Values estimated by a neural network for known or invented materials (not calculations)

Formula & Symmetry & Case & Theory & Remark & Result \\
\hline
film of Cu(111) on KBr(110) & - & - & ML-r²SCAN+rVV10 with HSE06 band edges & - & n-type Schottky barrier 2.3 eV \\
β-AlGaO3/β-Ga0.5Al1.5O3 heterostructure grown on β-Ga2O3(−201) & - & - & an ML model of a dielectric-dependent hybrid+SOC & this method failed a lab check & ΔE_c (second layer relative to the first layer) 0.4 eV \\
LiLuMo2O8 & I-4 & O interstitial (O_i) & ML-r²SCAN with HSE06 band edges & further charges may be stable & (+1/0) charge transition level above the VBM 1.4 eV \\
TiTaGe2 (001) surface & I41md & - & ML-r2SCAN & - & surface energy per unit area 1.6 J m-2 \\